Estimates for ideal, clean interfaces

compound; functional; remark; interfacial work of separation [J/m^2]
ZnCl2(010) (Pna2_1)/Rh2S3(100) (Pbcn) interface; estimated r2SCAN+rVV10; -; 0.95
Pm-3m ScAl3(111) on Pm-3m LiTl(110); estimated r2SCAN+rVV10; -; 1.53
Ta4AlC3(0001) (P6_3/mmc)/RuSb2(010) (Pnnm) interface; estimated r2SCAN+rVV10; this method failed a lab check: work of separation; 2.79
TiS3(001) (P2_1/m)/BaBr2(001) (Pnma) interface; estimated r2SCAN+rVV10; -; 0.27
PrCd(111) (Pm-3m)/Ti2GaC(0001) (P6_3/mmc) interface; estimated r2SCAN+rVV10; -; 2.75
V2O5(001) (P2_1/m)/CaSO4(001) (Cmcm) interface; estimated r2SCAN+rVV10; -; 0.2
Nb4O5(201) (P4_2/nmc)/V3Ge(111) (Pm-3n) interface; estimated r2SCAN+rVV10; -; 3.08
FeNi3(111) (Pm-3m)/NiTiO3(0001) (R-3) interface; estimated r2SCAN+rVV10; this method failed a lab check: work of separation; 0.96
InSiTe3(0001) (P-31m)/Ge4As2Te7(0001) (R-3m) interface; estimated r2SCAN+rVV10; -; 0.36
Co(100) (Fm-3m)/Cu3VS4(100) (P-43m) interface; estimated r2SCAN+rVV10; this method failed a lab check: work of separation; 1.84
SmRh(100) (Pm-3m)/Co2B(101) (I4/mcm) interface; estimated r2SCAN+rVV10; -; 4.1
HfRu(110) (Pm-3m)/Ta2GaC(0001) (P6_3/mmc) interface; estimated r2SCAN+rVV10; -; 4.79